# Properties predicted by machine learning for possibly hypothetical materials (not calculations)

When Ni4B3 (space group Cm) is calculated with ML-r2SCAN meta-GGA, the plasma frequency is 3.22 eV.